Output of a DFT surrogate:

ML-HSE06 gives the point defect N_O in YBiO3 (P6_3cm, no. 185) (remark: further charges may be stable) an acceptor ionization energy (0/−1) of 1.1 eV.